According to ML-r2SCAN+rVV10 with HSE06 band edges, a cubic ScPd₃(110)/rhombohedral Al₂O₃(0001) stack (remark: this method failed a lab check) has an n-type Schottky barrier height of 4.26 eV.
At the ML-r2SCAN+rVV10 with HSE06 band edges level, a tetragonal TaRu(101)/cubic LiI(100) stack (remark: this method failed a lab check) shows an n-type Schottky barrier height of 2.06 eV.
At the ML-r2SCAN+rVV10 with HSE06 band edges level, a cubic Cu(100)/tetragonal CaHI(001) stack (remark: this method failed a lab check) shows an n-type Schottky barrier height of 0.92 eV.
At the ML-r2SCAN+rVV10 with HSE06 band edges level, a cubic HoTe(100)/rhombohedral CuInO₂(011̄2) stack (remark: this method failed a lab check; 4f levels left out) shows an n-type Schottky barrier height of 0.00 eV.